ML-r2SCAN+rVV10 predicts that BaV2Sb2 (Pmm2) has a formation energy of -0.57 eV/atom.
ML-r2SCAN predicts that La3YIn12 (P4/mmm) has a formation energy of -0.56 eV/atom.